At the ML-r²SCAN level, Pd2SrS4 (P21/m) shows a mh* of 1.9 m_e.
According to ML-r²SCAN with HSE06 band edges, Cl on O's site in ZnSc2O4 (Fd-3m) (in the growth that favours it most) (remark: further charges may be stable) has a formation energy (EF = Eg/2) of 0.8 eV.
At the ML-r²SCAN+rVV10 with HSE06 band edges level, P41212 SiO2(001) on Fdd2 PtF4(100) shows a VBM of SiO2 relative to PtF4 of -0.6 eV.
At the ML-r²SCAN on a learned potential's paths level, Ga vacancy diffusion in Mo7Ga38Mg2Ba (P6322) (path: the easiest) shows a migration barrier of 0.5 eV.
According to ML-r²SCAN, the (10-10) surface plane of HfAlN2 (P63/mmc) has a workfunction of 3.0 eV.
At the ML-r²SCAN with HSE06 band edges level, PtBi on ZnO(0001) (remark: this method failed a lab check) shows an Ec − EF at the interface of -0.4 eV.
At the ML-HSE level, the (001) surface of Sr2CoTeO6 (P21/c) (from the bulk band edges) shows an ionization potential (IP) of 4.5 eV.
According to ML-r²SCAN, the point defect V(Sr) (q = 0) in HfSrN2 (P4/nmm) (Sr-rich) has a formation energy of 5.5 eV.
At the ML-r²SCAN+rVV10 level, amorphous Sn58Ga29Zr13 oxide (remark: a learned potential made the glass) shows a Young's modulus (Y) of 131 GPa.
According to ML-r²SCAN+rVV10 with HSE06 band edges, monolayer PtS2 on Bi(0001) (remark: this method failed a lab check) has an Ec − EF at the interface of 0.5 eV.
According to ML-HSE06 + SOC, a GaSb0.75As0.25/CdTe0.625S0.375 heterostructure, coherently strained to (110)-oriented InAs0.9375Sb0.0625 (remark: this method failed a lab check) has a VBM of GaAs0.25Sb0.75 relative to CdS0.375Te0.625 of 0.8 eV.
At the ML-r²SCAN+rVV10 with HSE06 band edges level, cubic ScPdSb(110) with a cubic HfN(100) overlayer (remark: this method failed a lab check) shows an Ec − EF at the interface of 0.5 eV.
At the ML-r²SCAN+rVV10 with HSE06 band edges level, orthorhombic InPO4(011) with a hexagonal Mg(0001) overlayer (remark: this method failed a lab check) shows an Ec − EF at the interface of 0.7 eV.
According to an ML model of the study of a defect (r²SCAN, against HSE06's band edges), the point defect Co(Si) in CsSi2P3 (R3) (remark: further charges may be stable) has a defect formation energy for a midgap Fermi level, minimized over the allowed atomic chemical potentials of 2.3 eV.
According to ML-HSE, In on Cd's site in Cd5SeS4 (R3m) (remark: further charges may be stable) has an E(0/+1) - E_VBM of 1.7 eV.
According to ML-r²SCAN with hybrid band edges, the a-Tm0.9Lu0.1O1.5/GaN interface (remark: a learned potential made the glass; this method failed a lab check; 4f levels left out) has an electron barrier height of 1.3 eV.
According to ML-r²SCAN, F dissolved in Ti at 550 K has a segregation free energy at grain boundaries (ΔF_seg) of -0.2 eV.
At the ML-r²SCAN level, AlPdAg2F6 (P-1) (remark: without LO-TO splitting) shows an ω_max(Γ) of 624 cm⁻¹.
At the ML-HSE level, RaBi2O6 (P-31m) shows a high-frequency dielectric constant ε∞ of 3.8.
According to ML-r²SCAN+rVV10, the Rh(111)/rock salt-type BaO(001) interface (remark: this method failed a lab check) has a reversible work per unit area to separate the interface into two free surfaces of 1.1 J m-2.
At the ML-r²SCAN+rVV10 with HSE06 band edges level, ML PdS2 on a TaN(100) electrode (remark: this method failed a lab check) shows an Ec − EF at the interface of 1.0 eV.
At the ML-r²SCAN level, BiZnTi2 (P4/mmm) shows a bulk modulus K of 92 GPa.
At the ML-r²SCAN level, AgCa8Yb23O32 (P4/mmm) shows a formation energy per atom of -3.1 eV/atom.
At the ML-r²SCAN+rVV10 level, GaBa3Sb3 (Cmce) shows a conduction-band effective mass of 0.5 m_e.